Surrogate-model predictions

α-ThSiO4(110) on top of zircon-type YVO4(110) / ML-estimated r2SCAN+rVV10 / work of separation per unit area 1.4 J/m^2
rock-salt InTe(111) on top of tetragonal MoSi2(001) / ML-estimated r2SCAN+rVV10 / work of separation per unit area 1.1 J/m^2
Fm-3m Rh(110) on Pna21 LiB3O5(100) / ML-estimated r2SCAN+rVV10 (remark: this method failed a lab check: work of separation) / work of separation per unit area 0.9 J/m^2
P63/mmc Ho(10-10) on Cmcm HfGe2(001) / ML-estimated r2SCAN+rVV10 / work of separation per unit area 2.9 J/m^2
cubic NiMnSb(100) on top of L-Mg2NF(001) / ML-estimated r2SCAN+rVV10 (remark: this method failed a lab check: work of separation) / work of separation per unit area 2.1 J/m^2
Pm-3n Nb3Pt(110) on Fm-3m HfO2(110) / ML-estimated r2SCAN+rVV10 (remark: this method failed a lab check: work of separation) / work of separation per unit area 2.7 J/m^2
cubic CoSi2(111) on top of cubic YbHg(110) / ML-estimated r2SCAN+rVV10 / work of separation per unit area 2.4 J/m^2
Sr(001) on Ti-ended CaTiO3(010) (orthorhombic perovskite structure) / ML-estimated r2SCAN+rVV10 (remark: this method failed a lab check: a work of adhesion's change between two substrates) / interface separation energy 1.7 J/m^2
cubic LaPb3(110) on top of tetragonal LaOF(101) / ML-estimated r2SCAN+rVV10 (remark: this method failed a lab check: work of separation) / work of separation per unit area 0.9 J/m^2
R-3m PtTe(0001) on P-31c Ti6O(0001) / ML-estimated r2SCAN+rVV10 / work of separation per unit area 2.5 J/m^2
P63/mmc NiSb(10-11) on Pnma BaCeO3(010) / ML-estimated r2SCAN+rVV10 (remark: this method failed a lab check: work of separation) / work of separation per unit area 1.3 J/m^2
P42/mnm IrO2(100) on Pm-3m ThRh3(100) / ML-estimated r2SCAN+rVV10 / work of separation per unit area 3.4 J/m^2
rhombohedral Ba2BiSbO6(10-14) on top of orthorhombic Zn2SnO4(010) [spinel (110)] / ML-estimated r2SCAN+rVV10 / work of separation per unit area 1.6 J/m^2
Al3Sc(111)/antifluorite-type Li2O(110) / ML-estimated r2SCAN+rVV10 (remark: this method failed a lab check: a work of adhesion's change between two substrates) / interface separation energy 1.3 J/m^2
orthorhombic LaGaO3(001) on top of cubic HfO2(110) / ML-estimated r2SCAN+rVV10 / work of separation per unit area 1.6 J/m^2
bcc Nb(100) on top of tetragonal LaCuOSe(102) / ML-estimated r2SCAN+rVV10 (remark: this method failed a lab check: work of separation) / work of separation per unit area 2.1 J/m^2